a-Si15As10Sb64Se11 (at.%)
functional: ML-r2SCAN+rVV10
remark: a learned potential made the glass
modulus of elasticity: 33.1 GPa